Neural-network predictions for materials that may not exist (not first-principles results):

* Os(0001)/WO3(001): ML-r2SCAN+rVV10 with HSE06 band edges n-type Schottky barrier height 0.26 eV